# Surrogate-model predictions for materials that may not exist (not first-principles results)

Calculations on monoclinic BaNaSbS<sub>3</sub> (No. 14) with ML-HSE06 yield an estimated least direct gap with spin-orbit coupling of 2.73 eV.
Calculations on tetragonal intermetallic Hf<sub>9</sub>Ti<sub>4</sub>Pt (No. 123) with ML-r2SCAN yield a density of 11.7 g/cm³.
Calculations on orthorhombic Zr<sub>2</sub>O<sub>7</sub>Se (No. 31) with ML-r²SCAN+rVV10 and r²SCAN yield a total infrared intensity of 9582 km/mol.
Calculations on rhombohedral Rb<sub>2</sub>K<sub>2</sub>ZnSb<sub>2</sub> (rubidium potassium zinc antimonide) (No. 166) with ML-r²SCAN+rVV10 shifted to the HSE06 gap yield a direct absorption at 589 nm of 1.0 per μm.
Calculations on tetragonal intermetallic La<sub>3</sub>VRu<sub>2</sub> (No. 123) with ML-r2SCAN yield a reflectance (650 nm) of 58.7 %.
With ML-r²SCAN shifted to the HSE06 gap, we obtain for rhombohedral Cd<sub>2</sub>Pd<sub>3</sub>O<sub>8</sub> (cadmium palladium oxide) (No. 166) a refractive index at 589 nm (along c) of 2.65.
With ML-r2SCAN, we obtain for rhombohedral intermetallic MgTi<sub>2</sub>In<sub>2</sub> (No. 160) a reflectance (650 nm) of 54.1 %.
Calculations on LaYZnO4 (P4/nmm) with ML-r2SCAN yield a magnetic moment of 0.000 μB/atom.